Estimated by a model fitted to DFT

{"formula": "Fm-3m CoSi2(111) on Pm-3m ThRh3(111)", "xc": "ML-predicted r2SCAN+rVV10", "work of separation [J/m²]": 3.73}
{"formula": "hexagonal NiSb(0001)/cubic V3Ge(111) junction", "xc": "ML-predicted r2SCAN+rVV10", "work of separation [J/m²]": 4.47}